ML estimates (not simulated directly).

We ran ML-r2SCAN on a neutral N vacancy defect (Vac_N) in N16Nb5Zr11 (space group I4mm) (N-rich) and found that its E_form is 1.01 eV.
When a neutral La vacancy defect (Vac_La) in La5Rh3Se2 (space group R-3m) (La-rich) is calculated with ML-r2SCAN+rVV10, the E_form is 3.52 eV.
We ran ML-r2SCAN on a neutral S vacancy defect (Vac_S) in S4Sc2Zn (space group Pnma) (S-rich) and found that its E_form is 3.83 eV.
When a neutral Se vacancy in Li2Mo3Se4 (space group R-3) (Se-rich) is calculated with ML-r2SCAN+rVV10, the E_form is 3.54 eV.
We ran ML-r2SCAN+rVV10 on a neutral Cd vacancy defect (Vac_Cd) in CaCdCl5Rb (space group C2/c) (Cd-rich) and found that its E_form is 5.59 eV.
We ran ML-r2SCAN on a neutral Cu vacancy defect (Vac_Cu) in Cu2HgS2Se2Si (space group C2) (Cu-rich) and found that its E_form is 0.30 eV.
We ran ML-r2SCAN on a neutral O vacancy defect (Vac_O) in strontium carbonate (space group P-1) (O-rich) and found that its E_form is 4.62 eV.
We ran ML-r2SCAN on a neutral O vacancy in SnCrVO6 (space group P-421m) (O-rich) and found that its E_form is 3.24 eV.
We ran ML-r2SCAN+rVV10 on a neutral Ga vacancy in GaAlSb (space group P-3m1) (Ga-rich) and found that its E_form is 1.06 eV.
We ran ML-r2SCAN on a neutral Ti vacancy defect (Vac_Ti) in BT4 (space group P321) (Ti-rich) and found that its E_form is 13.18 eV.
We ran ML-r2SCAN on a neutral O vacancy defect (Vac_O) in CuDyO2 (space group C2/c) (O-rich) and found that its E_form is 5.21 eV.
We ran ML-r2SCAN on a neutral Sr vacancy defect (Vac_Sr) in strontium hafnium oxide (space group C2/m) (Sr-rich) and found that its E_form is 9.43 eV.
We ran ML-r2SCAN on a neutral Se vacancy defect (Vac_Se) in AlNaSe2 (space group R-3m) (Se-rich) and found that its E_form is 3.66 eV.
We ran ML-r2SCAN+U on a neutral Mn vacancy in Ca5Mn4O9 (space group Cm) (Mn-rich) and found that its E_form is 2.71 eV.
When a neutral Fe vacancy defect (Vac_Fe) in ferric niobate (space group I41md) (Fe-rich) is calculated with ML-r2SCAN+U, the E_form is 7.64 eV.
We ran ML-r2SCAN on a neutral Co vacancy defect (Vac_Co) in Co8MnTa3 (space group P3m1) (Co-rich) and found that its E_form is 1.92 eV.
When a neutral Ge vacancy defect (Vac_Ge) in Ag7Ba7Ge7Rh8Zn3 (space group P3m1) (Ge-rich) is calculated with ML-r2SCAN, the E_form is 2.47 eV.
We ran ML-r2SCAN on a neutral Fe vacancy defect (Vac_Fe) in BiFeIn2O6 (space group R3) (Fe-rich) and found that its E_form is 5.92 eV.
When a neutral Ru vacancy defect (Va_Ru) in BPt6RuV (space group R-3m) (Ru-rich) is calculated with ML-r2SCAN, the E_form is 0.68 eV.
When a neutral Pt vacancy defect (Vac_Pt) in AlCuLaPt2 (space group I-4m2) (Pt-rich) is calculated with ML-r2SCAN, the E_form is 2.27 eV.
When a neutral Se vacancy defect (Vac_Se) in Se2SiSr4 (space group Amm2) (Se-rich) is calculated with ML-r2SCAN, the E_form is 4.86 eV.
We ran ML-r2SCAN on a neutral O vacancy defect (Vac_O) in gadolinium hafnate (space group P21/c) (O-rich) and found that its E_form is 6.37 eV.
We ran ML-r2SCAN on a neutral O vacancy defect (Vac_O) in AgLa2O2P (space group P3m1) (O-rich) and found that its E_form is 6.17 eV.
When a neutral Nd vacancy defect (Vac_Nd) in BaGe15N5Nd4 (space group I4) (Nd-rich) is calculated with ML-r2SCAN, the E_form is 5.12 eV.